# Machine-learning estimates for possibly hypothetical materials (not first-principles results)

When GaSb(100) covered by CaS(100) is calculated with ML-r²SCAN+rVV10 (remark: this method failed a lab check), the W_sep is 0.6 J m⁻².

We ran ML-r²SCAN+rVV10 on Fm-3m LaBi(100) on P-4m2 AlInAs2(100) [zincblende (110)], fit 2 (remark: this method failed a lab check) and found that its W_sep is 0.6 J m⁻².

When Cu2HgSiTe4(001) covered by VNi3(112), coincidence cell 2 is calculated with ML-r²SCAN+rVV10 (remark: this method failed a lab check), the W_sep is 1.9 J m⁻².

We ran ML-r²SCAN+rVV10 on NaScO2(0001) covered by Ag2ZnSiS4(010) (remark: this method failed a lab check) and found that its W_sep is 0.3 J m⁻².

We ran ML-r²SCAN+rVV10 on Im-3m Na(100) on I-43m Ca4Al6O13(100) (remark: this method failed a lab check) and found that its W_sep is 0.8 J m⁻².

We ran ML-r²SCAN+rVV10 on In(101) covered by TiGa3(001) (remark: this method failed a lab check) and found that its W_sep is 1.9 J m⁻².

When Li3NbO4(110) covered by ThP(100) is calculated with ML-r²SCAN+rVV10 (remark: this method failed a lab check), the W_sep is 0.9 J m⁻².

When Li3Sb(110) covered by Ca2SnO4(101), coincidence cell 2 is calculated with ML-r²SCAN+rVV10 (remark: this method failed a lab check), the W_sep is 1.3 J m⁻².

When Fm-3m Al(100) on Pmmn RuB2(001), fit 2 is calculated with ML-r²SCAN+rVV10 (remark: this method failed a lab check), the W_sep is 3.7 J m⁻².

When Cmcm ZrTe5(010) on P-3m1 Ta2C(0001) is calculated with ML-r²SCAN+rVV10 (remark: this method failed a lab check), the W_sep is 2.1 J m⁻².

We ran ML-r²SCAN+rVV10 on Fm-3m LaN(100) on Fd-3m TiW(111) [bcc (111)], fit 2 (remark: this method failed a lab check) and found that its W_sep is 3.0 J m⁻².

When orthorhombic BaTiO3(010) covered by NiGe(101), coincidence cell 3 is calculated with ML-r²SCAN+rVV10 (remark: this method failed a lab check), the W_sep is 1.0 J m⁻².

When WS2(0001) covered by VN(100) is calculated with ML-r²SCAN+rVV10 (remark: this method failed a lab check), the W_sep is 0.6 J m⁻².

When Te(10-10) covered by Nb4N5(001) is calculated with ML-r²SCAN+rVV10 (remark: this method failed a lab check), the W_sep is 1.1 J m⁻².

We ran ML-r²SCAN+rVV10 on cubic CuI(100) covered by Ti8C5(0001) (remark: this method failed a lab check) and found that its W_sep is 2.3 J m⁻².

When AlN(10-10) covered by CaMgC2O6(10-14) is calculated with ML-r²SCAN+rVV10 (remark: this method failed a lab check), the W_sep is 1.3 J m⁻².

When R-3 MgTiO3(0001) on R-3m Ca2AsI(0001) is calculated with ML-r²SCAN+rVV10 (remark: this method failed a lab check), the W_sep is 0.3 J m⁻².

When WSe2(0001) covered by NbAs(001) is calculated with ML-r²SCAN+rVV10 (remark: this method failed a lab check), the W_sep is 1.5 J m⁻².

When Rb3AuO(110) covered by monoclinic Al2O3(100), coincidence cell 2 is calculated with ML-r²SCAN+rVV10 (remark: this method failed a lab check), the W_sep is 0.4 J m⁻².

When TaN(10-10) (P-6m2) covered by Nb2GaC(0001) is calculated with ML-r²SCAN+rVV10 (remark: this method failed a lab check), the W_sep is 4.2 J m⁻².

We ran ML-r²SCAN+rVV10 on Fm-3m TiC(100) on P63/mmc Mg(0001) (remark: this method failed a lab check) and found that its W_sep is 1.7 J m⁻².

When V2O5(001) covered by NdS2(100) is calculated with ML-r²SCAN+rVV10 (remark: this method failed a lab check), the W_sep is 0.7 J m⁻².

When Pm-3m VTc(100) on Fd-3m C(100) is calculated with ML-r²SCAN+rVV10 (remark: this method failed a lab check), the W_sep is 5.8 J m⁻².

We ran ML-r²SCAN+rVV10 on KCl(100) covered by Cu2S(101) (remark: this method failed a lab check) and found that its W_sep is 0.3 J m⁻².

We ran ML-r²SCAN+rVV10 on HfB2(11-20) covered by Cr3C2(001) (remark: this method failed a lab check) and found that its W_sep is 4.8 J m⁻².

When La2BiO2(103) covered by Ar(110), coincidence cell 4 is calculated with ML-r²SCAN+rVV10 (remark: this method failed a lab check), the W_sep is 0.2 J m⁻².

When V2C(010) covered by BaNiO3(11-20) is calculated with ML-r²SCAN+rVV10 (remark: this method failed a lab check), the W_sep is 4.4 J m⁻².

When AlF3(01-12) covered by Ti3O(0001) is calculated with ML-r²SCAN+rVV10 (remark: this method failed a lab check), the W_sep is 1.5 J m⁻².

We ran ML-r²SCAN+rVV10 on LaS(100) covered by Ti2GaN(0001) (remark: this method failed a lab check) and found that its W_sep is 2.1 J m⁻².

We ran ML-r²SCAN+rVV10 on Pnnm Pd2B(110) on Pm-3m ZrRh3(111) (remark: this method failed a lab check) and found that its W_sep is 3.5 J m⁻².

We ran ML-r²SCAN+rVV10 on As2Te3(001) covered by CdGeAs2(101), coincidence cell 2 (remark: this method failed a lab check) and found that its W_sep is 0.5 J m⁻².

When ZnO(11-20) covered by Nb3Te(100) is calculated with ML-r²SCAN+rVV10 (remark: this method failed a lab check), the W_sep is 2.7 J m⁻².